ML estimates for possibly hypothetical materials (not simulated directly):

We ran ML-r2SCAN meta-GGA on Hf2Mg4ZrTi2Ru9 (space group R-3) and found that its rms Fermi velocity is 3.9 ×10⁵ m/s.